Estimated by a model fitted to DFT

1. Zn(0001) on PdCoO2(01−12) (delafossite structure): ML-r2SCAN+rVV10 (remark: this method has passed no lab check, and failed one on pairs that react) work of separation 1.4 J/m2
2. hexagonal Ru(10-11) deposited on cubic AgI(110): ML-r2SCAN+rVV10 (remark: this method failed a lab check: work of separation) work of separation 1.4 J/m2
3. tetragonal Ba2CaWO6(101) deposited on monoclinic NiPS3(001): ML-r2SCAN+rVV10 work of separation 0.6 J/m2
4. orthorhombic BaAg2(011) deposited on cubic Ag(111): ML-r2SCAN+rVV10 work of separation 1.5 J/m2
5. hexagonal MoS2(0001) deposited on rhombohedral KDyS2(0001): ML-r2SCAN+rVV10 work of separation 0.2 J/m2
6. hexagonal Ru7B3(0001) deposited on cubic TiRu(111): ML-r2SCAN+rVV10 work of separation 5.1 J/m2
7. cubic NdPt2(110) deposited on tetragonal CuGaSe2(110): ML-r2SCAN+rVV10 (remark: this method failed a lab check: work of separation) work of separation 1.8 J/m2
8. tetragonal CaCrO4(110) deposited on cubic KCl(100): ML-r2SCAN+rVV10 work of separation 0.3 J/m2